Predictions of a model fitted to DFT for materials that may not exist (not calculations):

- cubic Co7Hf8NbSn8 [#216], (110) surface plane: ML-DFT-r2SCAN electron work function 4.16 eV
- tetragonal As3La4Se [#139], (110) surface plane: ML-DFT-r2SCAN electron work function 2.85 eV
- CaYAuTe3 [C2/m], (31-1) surface: ML-r2SCAN+rVV10 electron work function 4.30 eV
- tetragonal GeNiTh [#129], (111) surface plane: ML-DFT-r2SCAN electron work function 3.40 eV
- LiScAu6 [P2/m], (20-1) surface: ML-DFT-r2SCAN electron work function 4.49 eV
- tetragonal Ag5SbZn [#123], (113) surface plane: ML-DFT-PBEsol electron work function 4.47 eV
- hexagonal Pd2Rh [#194], (10-10) surface plane: ML-DFT-r2SCAN electron work function 4.95 eV
- NiPtCo2 [P-3m1], (0001) surface: ML-DFT-r2SCAN electron work function 4.98 eV